# Approximate values from a learned model for possibly hypothetical materials (not calculations)

| Crystal | Space group | Method | Remark | Result |
|---|---|---|---|---|
| amorphous Ge30Se50S8Te12 | - | ML-r2SCAN+rVV10 | a learned potential made the glass | volumetric mass density 4.2 g/cm^3 |
| hafnium disulfide on top of silicon | - | ML-r2SCAN with hybrid band edges | a learned potential made the glass; this method failed a lab check | conduction band offset (HfS₂ relative to Si) 0.9 eV |
| rhombohedral Ba₄HfGe₂Au₄Se₁₂ | R3m | ML-r²SCAN | - | shear elastic modulus 13 GPa |
| tetragonal SrAu₂P (001) | I-4m2 | ML-r²SCAN | - | work function φ 4.0 eV |